Surrogate-model predictions for materials that may not exist.

We ran ML-PBEsol+SOC on Sc₄Sb₃Se (Cmmm) and found that its electrical resistivity at 300 K is 21.5 μΩ·cm.

When TaTi₂WCN (R3̄m) is calculated with ML-PBEsol+SOC, the electrical resistivity at 300 K is 19.9 μΩ·cm.

When Bi₂Hg₇ (P3̄m1) is calculated with ML-DFT-r2SCAN, the electrical resistivity at 300 K is 58 μΩ·cm.

When Y₂ThCo₂Si₂Ir₃ (P1̄) is calculated with ML-PBEsol+SOC, the electrical resistivity at 300 K is 94 μΩ·cm.

When BaSrNiIr (R3m) is calculated with ML-DFT-r2SCAN, the electrical resistivity at 300 K is 32.9 μΩ·cm.

When LaMn2Si2 (I4/mmm) is calculated with ML-DFT-PBEsol, the electrical resistivity at 300 K is 102 μΩ·cm.

When La₂Cu₁₀Ir₈Ru (P4/mmm) is calculated with ML-DFT-r2SCAN, the electrical resistivity at 300 K is 37.8 μΩ·cm.

When BaAl₂Ge (Pmmn) is calculated with ML-PBEsol+SOC, the electrical resistivity at 300 K is 45.7 μΩ·cm.

When Th₃Pa₃Ti₃O₁₇ (R3̄m) is calculated with ML-DFT-r2SCAN, the electrical resistivity at 300 K is 99 μΩ·cm.

When LiZrNTe (P3m1) is calculated with ML-DFT-PBEsol, the electrical resistivity at 300 K is 57 μΩ·cm.

We ran ML-DFT-r2SCAN on YPd₁₀Al₂ (Fmmm) and found that its electrical resistivity at 300 K is 16.8 μΩ·cm.

When MgFeH₃ (Pm3̄m) is calculated with ML-DFT-r2SCAN, the electrical resistivity at 300 K is 13.0 μΩ·cm.

We ran ML-DFT-r2SCAN on Ba₂IrN (P4/mmm) and found that its electrical resistivity at 300 K is 16.5 μΩ·cm.

When Ba₃InO (Imma) is calculated with ML-DFT-PBEsol, the electrical resistivity at 300 K is 111 μΩ·cm.

We ran ML-DFT-r2SCAN on RbW₂O₆ (Cmmm) and found that its electrical resistivity at 300 K is 32.2 μΩ·cm.

We ran ML-DFT-r2SCAN on Sc4RbTe3 (Cmmm) and found that its electrical resistivity at 300 K is 92 μΩ·cm.

When ScMnB₄ (P6/mmm) is calculated with ML-DFT-r2SCAN, the electrical resistivity at 300 K is 15.8 μΩ·cm.

We ran ML-PBEsol+SOC on Na₃Pt (Fm3̄m) and found that its electrical resistivity at 300 K is 26.4 μΩ·cm.

When Ta₅S₃ (Fd3̄m) is calculated with ML-DFT-r2SCAN, the electrical resistivity at 300 K is 126 μΩ·cm.

We ran ML-DFT-r2SCAN on Ti3GaSb4Au4 (Pnma) and found that its electrical resistivity at 300 K is 89 μΩ·cm.

We ran ML-DFT-r2SCAN on Cu₂BeZn (P4/mmm) and found that its electrical resistivity at 300 K is 5.2 μΩ·cm.

When FeCoH (I4̄m2) is calculated with ML-DFT-PBEsol, the electrical resistivity at 300 K is 6.6 μΩ·cm.

We ran ML-DFT-r2SCAN on Pr₂Ni₂Pd (P4/mbm) and found that its electrical resistivity at 300 K is 38.1 μΩ·cm.

When Ba₃Ru₂P₄ (Pnma) is calculated with ML-DFT-r2SCAN, the electrical resistivity at 300 K is 202 μΩ·cm.